# Neural-network predictions for possibly hypothetical materials

Calculations on Sc3Mn4Si2 (space group P-62m) with ML-r2SCAN yield a T_D of 486 K.

Calculations on HfCoMnAl (space group F-43m) with ML-r2SCAN yield a T_D of 354 K.

Calculations on Sr4La4Ag2S2O15 (space group P21) with ML-r2SCAN yield a T_D of 326 K.

Calculations on Ba4SiGePd3Au3 (space group I4/mmm) with ML-r2SCAN+rVV10 yield a T_D of 165 K.

Calculations on Ru4Zn3Si (space group I4/mmm) with ML-r2SCAN yield a T_D of 444 K.

With ML-r2SCAN+U, we obtain for PbNi3(V2O7)2 (space group P21/c) a T_D of 464 K.

With ML-r2SCAN, we obtain for Ca4Cu3Pt (space group P21212) a T_D of 247 K.

Calculations on Ti3Ta2O6 (space group P21) with ML-r2SCAN yield a T_D of 531 K.

With ML-r2SCAN, we obtain for Zr8Ir2C (space group C2/m) a T_D of 303 K.

With ML-r2SCAN, we obtain for Pd3Ga (space group I4/mmm) a T_D of 285 K.

With ML-r2SCAN, we obtain for LaCu3Ag6Pt (space group I4/mcm) a T_D of 230 K.

Calculations on CaYMg8Ni2 (space group Pmc21) with ML-r2SCAN yield a T_D of 337 K.

Calculations on HoNbO4 (holmium niobate) (space group I41/amd) with ML-r2SCAN yield a T_D of 367 K.

Calculations on IrZnCu4 (space group I41/amd) with ML-r2SCAN yield a T_D of 320 K.

With ML-r2SCAN, we obtain for CsLaAgBO4 (space group P-1) a T_D of 244 K.

Calculations on YPt6Sb (space group P4/mmm) with ML-r2SCAN yield a T_D of 228 K.

Calculations on CoMo5Si2 (space group P-4m2) with ML-r2SCAN yield a T_D of 549 K.

With ML-r2SCAN, we obtain for Sc4YSiC2 (space group P-6m2) a T_D of 496 K.

With ML-r2SCAN, we obtain for Y2ZrTe2Ru2 (space group R3) a T_D of 277 K.

Calculations on Pd6SiB2 (space group Immm) with ML-r2SCAN yield a T_D of 301 K.

Calculations on Sc6BaS4 (space group Cmcm) with ML-r2SCAN yield a T_D of 392 K.

Calculations on Tb7RhBr12 (space group R-3) with ML-r2SCAN+rVV10 yield a T_D of 160 K.

Calculations on BaNiMo2O8 (space group Immm) with ML-r2SCAN+U yield a T_D of 333 K.

With ML-r2SCAN, we obtain for Ca6ScN5 (space group P63/mcm) a T_D of 437 K.